Surrogate-model predictions

We ran estimated r²SCAN+rVV10 on Im-3m Fe(100) on I4/mmm Na4OI2(001) (remark: this method failed a lab check: work of separation) and found that its work of separation is 0.36 J/m².

We ran estimated r²SCAN+rVV10 on I4/m Hf5Te4 (110) covered by Pm-3m LaPd3 (100) and found that its work of separation is 2.17 J/m².